Rough figures, taken from calculations and perturbed at random

approximate HSE06 predicts that a scandium–scandium defect pair (Sc_Hf–Sc_Hf) in hafnia (Pca2₁, no. 29) (remark: the host may rearrange around Sc_Hf–Sc_Hf(+1); the host may rearrange around Sc_Hf(+1)) has a binding energy Eb (Fermi level at the host's own trapped hole's level, energy released on pairing) of 0.93 eV. approximate HSE06 gives migration of the gold interstitial in ordered ferroelectric HZO (q = +3) (remark: r2SCAN's barrier changed by +0.33 eV from the smaller supercell to the larger, so it may not be converged in the cell's size) a migration barrier Em in the [1 0 0] direction of 2.14 eV. approximate HSE06 predicts that C on Al's site next to La on Al's site in α-Al2O3 (R-3c) (remark: C_Al–La_Al(-4) has rearranged away from the named sites; the host may rearrange around C_Al–La_Al(-4); C_Al–La_Al(-4) may not be converged; the host may rearrange around C_Al(-3)) has a binding energy Eb ((C_Al-La_Al)⁻⁴ from C_Al⁻³ + La_Al⁰ + e⁻, energy released on pairing) of 2.27 eV. approximate HSE06 gives a vacancy–beryllium defect pair (V_B–Be_B) in c-boron nitride (remark: Be_B–v_B can rearrange into a lower defect) a (−1/−2) level relative to the valence band maximum of 2.87 eV.